Q: What does ML-HSE06, on the structure from HSEsol give for ordered BeSnAs₁.₅P₀.₅ (space group P-6c2, hexagonal)?
A: The high-frequency dielectric constant (HSE06) is 11.

Q: What does ML-DFT (r2SCAN) give for LaMn₇SiGe₃C (space group P2₁/m, monoclinic)?
A: The plasma energy is 1.8 eV.

Q: What does ML-HSE06+SOC give for GaAsP (P fraction 0.6875)/HgZnS (Hg fraction 0.4375), pseudomorphic on GaAs(110) (remark: this method failed a lab check)?
A: The conduction band lineup (second layer measured from the first layer) is -0.9 eV.

Task: estimate the ML-DFT (r2SCAN) result for a neutral Ga-site vacancy in ordered Al₀.₂₅Ga₀.₇₅N (space group Cm, monoclinic) (Ga-rich conditions).
Answer: E_f 7.5 eV

Task: estimate the ML-DFT (PBEsol) result for Na₄Ca₄VP₃O₁₆ (space group I-42m, tetragonal).
Answer: bulk modulus B 77 GPa

Task: estimate the ML-r2SCAN+rVV10 on a learned potential's paths result for Sc vacancy diffusion in Sc₂O₃ (space group P3m1, trigonal) (ion charge: 3, path: the easiest).
Answer: E_mig 1.9 eV

Q: What does ML-DFT (r2SCAN) give for Ca₃LaAl₈ (space group R3m, rhombohedral)?
A: The bulk modulus B is 63 GPa.

Q: What does ML-DFT (r2SCAN) give for Gd₂Ni₂Zn (space group P4/mbm, tetragonal)?
A: The ΔEf is -0.4 eV per atom.

Task: estimate the ML-DFT (r2SCAN) result for a neutral Mg-site vacancy in Ca₂Mg₃Pt₂Sn (space group Cm, monoclinic) (Mg-rich conditions).
Answer: E_f 1.5 eV

Q: What does ML-r2SCAN+U give for Cu2LaO2(BO3) (space group Pbam)?
A: The predicted band gap Eg is 1.7 eV.

Q: What does ML-DFT (r2SCAN) give for Hf₃MoSe₆ (space group I4mm, tetragonal)?
A: The bulk modulus B is 71 GPa.

Q: What does ML-hybrid DFT (HSE06) give for CoB3O6 (space group Pnma)?
A: The predicted band gap Eg is 3.2 eV.

Q: What does ML-HSE06+SOC give for Zn₀.₁₂₅Cd₀.₈₇₅S₀.₅Te₀.₅/AlGaSb (Al fraction 0.25), pseudomorphic on InAs(001) (remark: this method failed a lab check)?
A: The valence band lineup (first layer measured from the second layer) is -1.0 eV.

Task: estimate the ML-DFT (r2SCAN) result for a neutral O vacancy in Ca5Sn3O (space group I4/mcm) (O-rich).
Answer: E_f 6.3 eV

Task: estimate the ML-r2SCAN+rVV10 result for a cubic GaAs(110)/hexagonal Zr₂N₂S(0001) junction (remark: this method failed a lab check).
Answer: separation work 0.6 J m⁻²

Task: estimate the ML-DFT (r2SCAN) result for a ZnMg electrode on a-ZrO₂ (remark: a learned potential made the glass; this method failed a lab check).
Answer: effective work function 3.5 eV